ML-HSE06 with spin–orbit coupling gives the junction between Al0.9375Ga0.0625As and In0.4375Al0.5625As grown on Al0.1875Ga0.8125As(001) (remark: this method failed a lab check) a barrier height for holes going from the first layer to the second layer of -0.4 eV.
ML-HSE06 with spin–orbit coupling predicts that the junction between GaAs and In0.875Al0.125As0.5P0.5 grown on In0.0625Ga0.9375As(001) (remark: this method failed a lab check) has a barrier height for holes going from the first layer to the second layer of 0.1 eV.